Q: What does ML-r2SCAN give for Nb6CuRh4W (P4/mmm)?
A: The mean sound speed is 2.84 km/s.